Surrogate-model predictions (not calculations).

compound  symmetry  case  functional  remark  result
Ba₂Cu₂S₃  C2/m  Hᵢ  an ML model of the study of a defect (r²SCAN+rVV10, against HSE06's band edges)  further charges may be stable  defect formation energy E_f (E_F at midgap, most favorable chemical potentials) 1.25 eV
C24H26N4  P-1  Nb on H's site, in the growth that favours it most  ML-r²SCAN with HSE06 band edges  further charges may be stable  formation energy with the Fermi level at midgap 5.48 eV
Hf₃O₃N₂  Cm  C_O, at the allowed chemical potentials that minimize its formation energy  ML-r²SCAN with HSE06 band edges  further charges may be stable  formation energy with the Fermi level at midgap 3.19 eV
wurtzite-stannite Cu₂MgSiSe₄  -  Nᵢ, at the allowed chemical potentials that minimize its formation energy  ML-r²SCAN with HSE06 band edges  further charges may be stable  formation energy with the Fermi level at midgap 3.31 eV
ordered Mg₀.₅Zn₀.₂₅Hg₀.₂₅SiAs₂  I4/m  V_Zn, at the allowed chemical potentials that minimize its formation energy  ML-r²SCAN+rVV10 with HSE06 band edges  further charges may be stable  formation energy with the Fermi level at midgap 1.19 eV
PbSe (lead monoselenide)  Fm3̄m  Pb_Se, at the allowed chemical potentials that minimize its formation energy  ML-r²SCAN+rVV10 with HSE06 band edges  further charges may be stable  formation energy with the Fermi level at midgap 1.82 eV
ZrMgO₃  R3̄  Ta_Zr  an ML model of the study of a defect (r²SCAN+rVV10, against HSE06's band edges)  further charges may be stable  defect formation energy E_f (E_F at midgap, most favorable chemical potentials) -1.29 eV
Mo2O4(P2O7)  Pnma  interstitial H, in the growth that favours it most  ML-r²SCAN with HSE06 band edges  further charges may be stable  formation energy with the Fermi level at midgap -0.28 eV
CuScS₂  P3m1  O_S, at the allowed chemical potentials that minimize its formation energy  ML-r²SCAN with HSE06 band edges  further charges may be stable  formation energy with the Fermi level at midgap 0.92 eV
BaSnO₃ (barium metastannate)  R3̄  Oᵢ, at the allowed chemical potentials that minimize its formation energy  ML-r²SCAN with HSE06 band edges  further charges may be stable  formation energy with the Fermi level at midgap 2.03 eV
DyPS₄  I4₁/acd  Mg_Dy, at the allowed chemical potentials that minimize its formation energy  ML-r²SCAN with HSE06 band edges  further charges may be stable  formation energy with the Fermi level at midgap 0.51 eV
WRuS₂Se₂  P6̄m2  V_S, at the allowed chemical potentials that minimize its formation energy  ML-r²SCAN+rVV10 with HSE06 band edges  further charges may be stable  formation energy with the Fermi level at midgap 1.94 eV